Machine-learning estimates for possibly hypothetical materials.

1. MgW3N4 (Pm-3m, no. 221): ML-PBEsol electron-phonon resistivity at 300 K 30 μΩ-cm
2. AgTh2Pd3 (P3, no. 143): ML-r2SCAN estimated electronic band gap 0.0 eV
3. amorphous As74Y26 oxide: ML-r2SCAN (remark: a learned potential made the glass) energy of formation (E_form) -2.3 eV per atom
4. β-Al0.25Ga1.75O3/β-Ga2O3 on β-Al1.5Ga0.5O3(010): an ML model of a dielectric-dependent hybrid + spin-orbit coupling (remark: this method failed a lab check) Ev(β-Al0.25Ga1.75O3) - Ev(β-Ga2O3) 0.0 eV
5. amorphous Ge18Sb15Se67: ML-r²SCAN+D3 (remark: a learned potential made the glass) estimated bandgap without tail states 1.7 eV
6. Sc4IrIn3 (Im-3m, no. 229), (411) slab: ML-r2SCAN surface formation energy 1.3 J m⁻²
7. BaSnAs2 (I4/mcm), C on As's site: ML-r²SCAN with HSE06 band edges (remark: further charges may be stable) (-/0) acceptor level above the valence band 0.1 eV
8. SnNb2O7 (Cm), at 300 K: ML-r2SCAN isotopically pure lattice thermal conductivity 5 W m⁻¹ K⁻¹
9. Pd(111)/rock salt-type NbC(110): ML-r²SCAN+rVV10 (remark: this method failed a lab check) ideal work of separation (W_sep) 4.3 J m⁻²
10. amorphous Sn81Zn10Cu9 oxide: ML-r2SCAN (remark: a learned potential made the glass) static dielectric constant 15
11. ordered ZnTe0.5Se0.5 (Cm, no. 8), Hf-on-Zn substitution: ML-DD-RSH-CAM (remark: further charges may be stable) (-/0) acceptor level above the valence band 2.6 eV
12. Mg4ZnTe5 (P3m1): ML-HSEsol (remark: without LO-TO splitting) highest Γ-point phonon frequency 302 cm^-1
13. MgSiS3 (P-31m), (0001) surface: ML-r2SCAN ionization potential 6.8 eV
14. MoSiP2S (P3m1, no. 156): ML-r²SCAN+rVV10 (remark: without LO-TO splitting) highest Γ-point phonon frequency 546 cm^-1
15. Li8Ti7N12 (C2/m, no. 12): ML-LDA formation energy -1.5 eV per atom
16. film of MoO2(100) (P42/mnm) on InNbO4(010) (P2/c): ML-r²SCAN+rVV10 with HSE06 band edges (remark: this method failed a lab check) Schottky barrier to the conduction band 1.8 eV